formula; space group; method; elastic constant C33 [GPa]
AlNaO4Ti; Pmc21; ML-r2SCAN; 251
Al2CuPt3; P4/mmm; ML-r2SCAN; 258
AlBa2S5Zr; Cm; ML-r2SCAN+rVV10; 82
CuRhY4; Cmmm; ML-r2SCAN; 94
SrZn2PdIn3Ge2; Amm2; ML-r2SCAN; 106
Br2Mg5O8Si2; P21/c; ML-r2SCAN; 153
Sr9Ga5Cu7; P3m1; ML-r2SCAN; 53
MgCu6Ga6; Immm; ML-r2SCAN; 190
Be2HoNi3; P6/mmm; ML-r2SCAN; 277
GeMgNiO4; P4122; ML-r2SCAN; 282
Sc5Cu4Pt; P4/mmm; ML-r2SCAN; 157
BC3CdHg3Ta6; P-3m1; ML-r2SCAN; 238